Estimated by a model fitted to DFT

Ti3SiC2(0001) on a Nb3Sn(110) substrate | surrogate r2SCAN+rVV10 | work of separation: 5.18 J/m²
Al(110) on a Ca(100) substrate | surrogate r2SCAN+rVV10 | work of separation: 1.84 J/m²
SiGe(110) on a TbNiSb(110) substrate | surrogate r2SCAN+rVV10 | work of separation: 1.95 J/m²
Fm-3m PbSe(110) on R-3m NaScO2(10-14) | surrogate r2SCAN+rVV10 | work of separation: 0.46 J/m²
P6/mmm VB2(10-11) on Pbcn V2C(110) | surrogate r2SCAN+rVV10 | work of separation: 4.77 J/m²
hexagonal CdSe(11-20) on a MoO3(100) substrate | surrogate r2SCAN+rVV10 | work of separation: 0.2 J/m²
P-6m2 WC(10-11) on R-3m Sr3V2O8(01-12) | surrogate r2SCAN+rVV10 (remark: this method failed a lab check: work of separation) | work of separation: 1.45 J/m²
ScGe2(001) on a Sb2Te(0001) substrate | surrogate r2SCAN+rVV10 | work of separation: 0.77 J/m²